Learned estimates of DFT results for known or invented materials

When Mg on Ga's site in In3GaS6 (I41/amd) is calculated with ML-r²SCAN with HSE06 band edges (remark: further charges may be stable), the (0/−1) defect level above the top of the valence band is 0.45 eV.
When C on N's site in Sr3P6O6N8 (P-3) is calculated with ML-r²SCAN with HSE06 band edges (remark: further charges may be stable), the (0/−1) defect level above the top of the valence band is 1.48 eV.
When a potassium antisite on the zinc site in potassium zinc fluoride (KZnF₃) (#221) is calculated with ML-HSE06 (remark: further charges may be stable), the (0/−1) defect level above the top of the valence band is 0.45 eV.
We ran ML-HSE06 on magnesium substituting for aluminum (Mg_Al) in monoclinic Al2As4Sr3 (C2/c, #15) (remark: further charges may be stable) and found that its (0/−1) defect level above the top of the valence band is 0.02 eV.
When a germanium-site vacancy (V_Ge) in monoclinic Cs2GeSTe2 (C2/m, #12) is calculated with ML-HSE06 (remark: further charges may be stable), the (0/−1) defect level above the top of the valence band is 1.55 eV.
When N on O's site in Bi6Ti3TeO18 (P1) is calculated with ML-r²SCAN with HSE06 band edges (remark: further charges may be stable), the (0/−1) defect level above the top of the valence band is 1.48 eV.
When neodymium substituting for calcium (Nd_Ca) in monoclinic dicalcium silicate (P2_1/c, #14) is calculated with ML-HSE06 (remark: further charges may be stable; 4f levels left out), the (0/−1) defect level above the top of the valence band is 6.26 eV.
We ran ML-DD-RSH-CAM on lithium substituting for tin (Li_Sn) in tetragonal Cd2P4SiSn (I-4, #82) (remark: further charges may be stable) and found that its (0/−1) defect level above the top of the valence band is 0.43 eV.